Surrogate-model predictions

a tetragonal MnGa(001)/cubic Ir3Ge7(100) junction was studied in surrogate r²SCAN+rVV10, where its W_sep equals 2.98 J m⁻².
I4/mcm V5Si3(110) on Pm-3m TmAu(100) was studied in surrogate r²SCAN+rVV10, where its W_sep equals 3.35 J m⁻².